| compound | symmetry | method | result |
|---|---|---|---|
| AgP15(1-11) | P-1 | ML-r²SCAN+rVV10 | estimated Eg,surf 1.13 eV |
| SrAt2 | P-3m1 | ML-r²SCAN+rVV10 | estimated lowest direct bandgap including spin-orbit interaction 2.67 eV |